Surrogate-model predictions for real and hypothetical materials (not first-principles results):

PbCuScS3 in #63, H interstitial / ML-r2SCAN with HSE06 band edges (remark: further charges may be stable) / (-1/0) charge transition level above the VBM 1.38 eV
IrCoSi2 (02-21) in #146 / ML-r2SCAN / γ_surf 1.96 J m-2